Neural-network predictions for real and hypothetical materials (not calculations)

When Ba3U2O7 (C2) is calculated with ML-r²SCAN+U and HSE06, the optical polarizability is 28.3 Å³ per formula unit.
When monoclinic AgNbO2F2 (P21/c) is calculated with ML-DFT (r2SCAN), the optical polarizability is 9.9 Å³ per formula unit.
We ran ML-hybrid DFT (HSE06) on monoclinic Sc2Sn2O7 (C2/m) and found that its optical polarizability is 16.6 Å³ per formula unit.
When hexagonal Y3WO6(BO3) (P63) is calculated with ML-hybrid DFT (HSE06), the optical polarizability is 19.4 Å³ per formula unit.
We ran ML-hybrid DFT (HSE06) on rhombohedral Sr2PF (R-3m) and found that its optical polarizability is 13.3 Å³ per formula unit.
We ran ML-DFT (r2SCAN) on BaSrAl2Ga2S8 (Cc) and found that its optical polarizability is 43.4 Å³ per formula unit.
We ran ML-DFT (r2SCAN) on monoclinic Fe3Al14O24 (Cm) and found that its optical polarizability is 38.0 Å³ per formula unit.
When orthorhombic zinc peroxide (Pbca) is calculated with ML-r²SCAN and HSE06, the optical polarizability is 3.41 Å³ per formula unit.
When cubic Sr4W3S7 (Fm-3m) is calculated with ML-r²SCAN and HSE06, the optical polarizability is 49.3 Å³ per formula unit.
When monoclinic Ra2VOF6 (Cc) is calculated with ML-r²SCAN+U and HSE06, the optical polarizability is 13.6 Å³ per formula unit.
When Ba3In2As4 (C2/m) is calculated with ML-hybrid DFT (HSE06), the optical polarizability is 48.6 Å³ per formula unit.
When monoclinic InSbSiSe5 (Pc) is calculated with ML-r²SCAN and r²SCAN+rVV10, the optical polarizability is 36.9 Å³ per formula unit.
When melilite-type Ba2ZnGe2O7 is calculated with ML-DFT (r2SCAN), the optical polarizability is 19.1 Å³ per formula unit.
When monoclinic BaMoTeO5F2 (P21/c) is calculated with ML-DFT (r2SCAN), the optical polarizability is 17.2 Å³ per formula unit.
We ran ML-DFT (r2SCAN) on tetragonal LaErV2O8 (I-4m2) and found that its optical polarizability is 19.8 Å³ per formula unit.
We ran ML-DFT (r2SCAN) on trigonal InGaTeO6 (P-31c) and found that its optical polarizability is 12.3 Å³ per formula unit.
We ran ML-r²SCAN+U and PBEsol+U on triclinic SnV4S8 (P1) and found that its optical polarizability is 49.3 Å³ per formula unit.
When ZnIn2PbO6 (R3) is calculated with ML-hybrid DFT (HSE06), the optical polarizability is 16.9 Å³ per formula unit.
We ran ML-r²SCAN+U and HSE06 on triclinic Ca5Sn3MoO13 (P-1) and found that its optical polarizability is 30.3 Å³ per formula unit.
We ran ML-r²SCAN+U and HSE06 on orthorhombic FrTiOF3 (Pbam) and found that its optical polarizability is 9.2 Å³ per formula unit.
We ran ML-hybrid DFT (HSE06) on orthorhombic LiCoBr2F (Ibam) and found that its optical polarizability is 10.4 Å³ per formula unit.
We ran ML-DFT (r2SCAN) on MgAuF5 (P-1) and found that its optical polarizability is 7.5 Å³ per formula unit.
We ran ML-hybrid DFT (HSE06) on orthorhombic La2Sn2O5 (Cmme) and found that its optical polarizability is 23.7 Å³ per formula unit.
We ran ML-r²SCAN and r²SCAN+rVV10 on tetragonal Fr2PtF4 (P4/mmm) and found that its optical polarizability is 13.5 Å³ per formula unit.